monoclinic CdMoO2(PO4) (P21/c); ML-HSE06; formation energy per atom: -1.99 eV atom⁻¹
SrCo2As2Hg (I4/mmm); ML-r²SCAN; Drude plasma frequency: 3.26 eV
monoclinic Na2RbCo(CN)6(001) slab (P21/c), from the bulk band edges; ML-HSE06; E_vac − E_VBM: 8.42 eV
monoclinic Ba2SrI6 (P21/c); ML-HSE06; predicted electronic band gap: 4.66 eV
rhombohedral Lu2ScC2 (R3m); ML-r²SCAN; bulk modulus: 86 GPa
tetragonal Mg2HgCdS4 (I-42m), (Cd_Hg + Hg_Cd) defect complex, charge: 0; ML-r²SCAN; energy cost of swapping two nearby atoms: -0.05 eV
Fm-3m LuS(100) on P63/mmc CuScO2(11-20); ML-r2SCAN+rVV10 (remark: this method failed a lab check); W_sep: 1.54 J/m2
Fm-3m MgS(100) on R-3c TeO3(10-11); ML-r2SCAN+rVV10 (remark: this method failed a lab check); W_sep: 1.80 J/m2
tetragonal Co4Ni3Pd7 (P4/mmm); ML-r²SCAN; bulk modulus: 192 GPa
In0.25Ga0.75As0.1875Sb0.8125/ZnSe0.1875Te0.8125 on MgS(001); ML-HSE06 + SOC (remark: this method failed a lab check); valence band lineup (In0.25Ga0.75As0.1875Sb0.8125 measured from ZnSe0.1875Te0.8125): 0.88 eV
amorphous Sr46Si34Y20 oxide; ML-r²SCAN (remark: a learned potential made the glass); ε(0): 11.5
bcc chromium, Sn at infinite dilution; ML-r²SCAN; enthalpy of solution from the pure element: 1.06 eV
rhombohedral Ca2AcSbO6 (R-3); ML-r²SCAN; CBM effective mass: 0.48 mₑ
tetragonal Ag3Bi2SnSe6 (I4/mmm); ML-r²SCAN; elastic shear modulus: 22.5 GPa
orthorhombic CeSnSe3 (Pnma), Ce_i, under the most favorable growth conditions for the defect; ML-r2SCAN+rVV10 with HSE06 band edges (remark: further charges may be stable); defect formation energy E^f for a mid-gap Fermi level: 2.29 eV
Zn3Be10S13 (P63); ML-r2SCAN+rVV10; CBM effective mass: 0.57 mₑ
tetragonal YAuGa3 (I4mm); ML-r²SCAN; Drude plasma frequency: 4.50 eV
amorphous LaSiON (27.1 at.% La, 12.8 at.% Si, 48.1 at.% O and 12 at.% N); ML-r²SCAN (remark: a learned potential made the glass); predicted Eg including tail states: 3.18 eV
1L-antimonene in contact with Ru(10-11); ML-r2SCAN+rVV10; work of adhesion W_adh for rigid separation: 2.75 J/m2
MgAg on ZnTe(001); ML-r²SCAN; energy per unit interface area: 0.09 J/m2
KCa2CuSbCl11 (P-1); ML-r2SCAN+rVV10; CBM effective mass: 2.55 mₑ
Al3Ir on top of a-SiO2; ML-r²SCAN (remark: a learned potential made the glass; this method failed a lab check); WF_eff: 3.91 eV
Li2Zn5Si5O16 (P1), neutral O vacancy, O-rich; ML-r2SCAN+U; formation energy: 5.03 eV
tetragonal Ag4Zn (I4/m); ML-r2SCAN, quasi-harmonic to first order; direction-averaged linear expansion coefficient αL(300 K) computed with the r2SCAN functional: 21.5 10⁻⁶/K